Source of all values: a machine-learned model estimating the named method's output, not calculations or measurements. Some random noise has been added.

With ML-predicted HSE06, the binding energy (cost of moving the two defects far apart, all species neutral) for an added Mo atom on top of the layer adjacent to the Cl adatom in monolayer WS2 is 3.9 eV.
Entry for the nearest-neighbour configuration of Pd at a site normally held by Ge and a vacancy on the Ge sublattice in SiGe, ordered as zinc blende (the real alloy is random): ML-predicted HSE06 binding energy (energy released when two neutral defects form a neutral pair) = 1.8 eV.
Within the ML-predicted r2SCAN+rVV10 approximation, the relaxed separation work for NiAl(110) on ZrC(001) (rock salt structure) with a sheet density of 6.0e14 B atoms per cm² between them (remark: this method has passed no lab check, and failed one on pairs that react) takes the value 3.6 J/m2.
We consider the Sb-on-O substitution with the Si_Ce substitutional defect as its nearest neighbour in fluorite CeO2 (remark: all defects neutral), for which the ML-predicted HSE06 defect-defect binding energy is 5.6 eV.
At the ML-predicted HSE06 level, the defect binding energy (pair and separate parts all uncharged, positive means bound) for B substituting for Al directly beside a single Na interstitial in Al2O3 (C2/m) is 2.12 eV.
The interfacial work of separation (both surfaces relaxed, impurity retained by the one that binds it more strongly) obtained with ML-predicted r2SCAN+rVV10 for the TiAl(101)-on-anti-rutile-type Ti2N(101) interface carrying C at 6.2 atoms per nm² (remark: this method has passed no lab check, and failed one on pairs that react) is 3.8 J/m².
In ML-predicted r2SCAN, the segregation energy associated with a single S interstitial at the buried interface of W5Si3 (W5Si3 type)-covered Si(111) (remark: an idealized interface) is -1.4 eV.
Note that the ML-predicted HSE06 defect binding energy (pair and separate parts all uncharged, positive means bound) for the 1NN complex of Ru at a site normally held by Mo with an extra Zr atom between lattice sites in MoS2 (P63/mmc) is about 1.55 eV.
The value we adopt for the ML-predicted r2SCAN relaxed work of separation (cost per unit area of detaching the film, with the impurity on the more favourable face) of Al(001) in contact with MgO(001) (rock salt structure) across an interface containing H at a coverage of 0.90 ML (remark: not checked against measurements) is 0.2 J/m².
Q: What is the ML-predicted HSE06 pairwise binding energy for an interstitial Fe atom directly beside one N atom in place of a host O atom in wurtzite ZnO (remark: all defects neutral)? A: about 2.4 eV.
What does ML-predicted HSE06 give for the pair binding energy of substitutional F on the Te site with Cl on the Te sublattice as its nearest neighbour in ZnTe (F-43m) (remark: all defects neutral)? 0.5 eV.
ML-predicted r2SCAN bulk-to-interface transfer energy (dopant energy at the best interface site minus that in the semiconductor) for the vanadium interstitial at the interface between YGe and Si(001) (remark: an idealized interface): -0.6 eV.
